Surrogate-model predictions

estimated r2SCAN+rVV10 run on rhombohedral Ba2BiSbO6 (10-11) covered by monoclinic Co2Al9 (101) (remark: this method failed a lab check: work of separation) finished: ideal work of separation = 2.07 J m⁻²